Surrogate-model predictions

HfO2 (P21/c), migration of interstitial Sc, monoclinic, charge +1 by surrogate r2SCAN → migration energy 2.47 eV
bixbyite In2O3, Re on the In site paired with a In vacancy in the -4 charge state by ML-predicted r2SCAN → hopping barrier for long-range diffusion 2.39 eV
TiO2 (I41/amd), Mo(i), q = +4, anatase by ML-estimated r2SCAN → kinetic barrier to long-range diffusion 1.47 eV
C, vacancy-mediated O_C (V_C partner) carrying total charge +1, diamond-cubic by estimated r2SCAN → hopping barrier for long-range diffusion 6.46 eV
wurtzite ZnO, C(Zn) diffusing via V(Zn) [0] by ML-r2SCAN → diffusion barrier 2.55 eV
Si, Zr(i) in the +1 charge state, diamond-cubic by surrogate r2SCAN → migration barrier 2.3 eV
SiC, Ta substituting Si and migrating via a Si vacancy, q = -1, 3C by ML-estimated HSE06 → kinetic barrier to long-range diffusion 4.74 eV
AlN (P63mc), +2 state of interstitially diffusing Pd, wurtzite by ML-estimated HSE06 → migration barrier 1.55 eV